- non-crystalline Al–Zr–As–Sb (17 at.% Al, 15 at.% Zr, 45 at.% As and 23 at.% Sb): ML-r2SCAN+rVV10 (remark: a learned potential made the glass) Young's modulus 57 GPa
- non-crystalline SiAlBOx (Si:Al:B = 77:16:7): ML-r2SCAN+rVV10 (remark: a learned potential made the glass) Young's modulus 68 GPa
- non-crystalline Sn0.45Bi0.33Al0.13In0.09Ox: ML-r2SCAN+rVV10 (remark: a learned potential made the glass) Young's modulus 89 GPa
- non-crystalline Ga–Si–Sb (8 at.% Ga, 60 at.% Si and 32 at.% Sb): ML-r2SCAN+rVV10 (remark: a learned potential made the glass) Young's modulus 70 GPa
- non-crystalline Fe–Ba–B (36 at.% Fe, 15 at.% Ba and 49 at.% B): ML-r²SCAN (remark: a learned potential made the glass; the modulus is about 15% above a fully relaxed glass's) Young's modulus 83 GPa
- amorphous C59B41 at 2.144 g/cm³: ML-r2SCAN+rVV10 (remark: a learned potential made the glass) Young's modulus 244 GPa
- non-crystalline Ga–Nb–N (90 at.% Ga, 4 at.% Nb and 6 at.% N, ρ = 3.523 g/cm³): ML-r2SCAN+rVV10 (remark: a learned potential made the glass) Young's modulus 199 GPa
- non-crystalline Si–Sb–Te–Se (33 at.% Si, 42 at.% Sb, 20 at.% Te and 5 at.% Se): ML-r2SCAN+rVV10 (remark: a learned potential made the glass) Young's modulus 35.2 GPa
- non-crystalline In–Ge–Se (12 at.% In, 44 at.% Ge and 44 at.% Se): ML-r2SCAN+rVV10 (remark: a learned potential made the glass) Young's modulus 38.8 GPa
- amorphous As41Ti25Ga18W16 oxide: ML-r2SCAN+rVV10 (remark: a learned potential made the glass) Young's modulus 54 GPa
- amorphous Ge71Nb18Ga11 oxide: ML-r2SCAN+rVV10 (remark: a learned potential made the glass) Young's modulus 48.3 GPa
- non-crystalline Fe–Te–Se (39 at.% Fe, 33 at.% Te and 28 at.% Se): ML-r2SCAN+rVV10 (remark: a learned potential made the glass) Young's modulus 29.1 GPa